Machine-learning estimates, not calculations

Within ML-estimated r2SCAN+rVV10, LaZn(110) (Pm-3m) grown on YH₂(111) (Fm-3m) is found to have a work of separation per unit area of 1.28 J m-2. GeSe(001) (Pnma) grown on YF₃(010) (Pnma) was studied in ML-estimated r2SCAN+rVV10, where its work of separation per unit area equals 0.23 J m-2. VB(010) (Cmcm) grown on CuI(110) (F-43m) was studied in ML-estimated r2SCAN+rVV10 (remark: this method failed a lab check: work of separation), where its work of separation per unit area equals 2.04 J m-2. Pm-3m HoMg(110) on Fd-3m ScNi2(100) was studied in ML-estimated r2SCAN+rVV10, where its work of separation per unit area equals 2.98 J m-2. C(100) (Fd-3m) grown on ScAuSn(110) (F-43m) was studied in ML-estimated r2SCAN+rVV10, where its work of separation per unit area equals 4.16 J m-2. Within ML-estimated r2SCAN+rVV10, Bi₂In₄S₉(100) (P2₁/m) grown on In₂Si₂O₇(110) (C2/m) is found to have a work of separation per unit area of 0.48 J m-2. Within ML-estimated r2SCAN+rVV10, Rh₂P(111) (Fm-3m) grown on Al₄CO₄(110) (Cmc2₁) (remark: this method failed a lab check: work of separation) is found to have a work of separation per unit area of 0.85 J m-2. TaIr₃(100) (Pm-3m) grown on YZn(110) (Pm-3m) was studied in ML-estimated r2SCAN+rVV10, where its work of separation per unit area equals 4.51 J m-2. Within ML-estimated r2SCAN+rVV10, CuAl(10-1) (C2/m) grown on Ir(111) (Fm-3m) is found to have a work of separation per unit area of 4.57 J m-2. YPO₄(110) (I4₁/amd) grown on HfSiO₄(110) (I4₁/amd) was studied in ML-estimated r2SCAN+rVV10, where its work of separation per unit area equals 1.28 J m-2. ZrB₁₂(100) (Fm-3m) grown on GaN(10-10) (P6₃mc) was studied in ML-estimated r2SCAN+rVV10 (remark: this method failed a lab check: work of separation), where its work of separation per unit area equals 2.8 J m-2. Within ML-estimated r2SCAN+rVV10, ZrGe(001) (Pnma) grown on Ti₉Se₂(100) (Pbam) is found to have a work of separation per unit area of 3.3 J m-2.